Estimates, from a fitted model

For each compound: ML-estimated Debye temperature [K]; ML-estimated enthalpy of formation [eV/atom]; ML-estimated Vickers hardness [GPa]; ML-estimated thermal conductivity λ [W/(m K)]
Ir$_2$O$_{15}$Rh$_{15}$ = 360 -0.67 9.3 13.3
InP$_{0.85}$Sb$_{0.15}$ = 280 -0.30 4.26 10.3
AsTbTe = 260 -1.32 3.58 1.72
Cr2Mo = 530 0.04 6.3 64
AgMn$_5$Pb$_3$ = 200 0.04 2.03 5.5
LuO$_8$RbW$_2$ (C2/c) = 290 -2.69 4.45 2.82
Mo$_2$Re = 380 0.03 6.5 28.1
O$_7$Tb$_2$Zr$_2$ = 520 -3.84 12.7 1.95
Zn$_{0.92}$Fe$_{0.08}$Se = 260 -0.82 1.71 4.90
Al$_8$Cr$_{17}$Cu$_8$Fe$_{17}$Pd$_{17}$Pt$_{33}$ = 330 -0.38 3.70 11.5
Pb$_{0.1}$Si$_{0.9}$Se$_{0.07}$Te$_{0.93}$ = 210 -0.18 1.86 1.23
HfS$_{0.46}$Se$_{1.54}$ = 200 -1.55 2.10 4.75
Eu$_{0.95}$Ce$_{0.05}$Pb$_3$ (R-3m) = 130 -0.50 0.78 14.4
Ta$_{0.9}$Hf$_{0.1}$ = 250 -0.04 1.90 32.3
HoAu$_{3}$Si$_{7}$ = 340 -0.25 6.7 15.1
CuF$_3$Li = 420 -2.37 2.86 2.55
Cr$_{0.99}$Fe$_{1.01}$As = 390 -0.25 6.5 4.81
In$_3$Pd$_7$ = 250 -0.55 4.04 45.2
IrLaO$_6$Sr$_2$ = 360 -2.56 7.3 1.85
BaCo$_2$Ge$_3$Hf$_3$Si$_2$ = 340 -0.70 9.4 9.4
V$_{0.2}$Ru$_{1.8}$ = 490 -0.05 5.3 41.2
YbInS3 = 250 -1.45 2.98 1.69
CuGdSb$_2$ = 210 -0.72 2.34 18.5
NiSnTe = 240 -0.31 4.63 19.1
As$_5$CaCo$_2$Ho$_3$ = 270 -1.07 5.1 4.62
PrFe$_2$P$_{0.7}$Zn$_{1.3}$ = 320 -0.49 5.9 7.4
Ge$_4$H$_6$Li$_2$N$_4$O$_3$Pt = 330 -0.74 3.36 2.55
K$_{0.7}$Na$_{0.3}$I = 140 -1.63 0.132 1.17
B$_2$Rh$_5$Tb$_2$Ti (P4/mbm) = 370 -0.85 10.1 17.2
Bi$_4$Pt = 120 -0.15 1.45 8.7
As$_2$KNi$_2$ = 210 -0.43 2.54 12.2
GdLiO$_{10}$SiW$_3$ = 430 -2.58 11.2 3.68